crystal & symmetry & functional & hyperbolic spectral bandwidth Δ(ħω) [eV] \\
\hline
Pt3Bi5Te & P2/m & ML-r2SCAN+rVV10 & 0.000 \\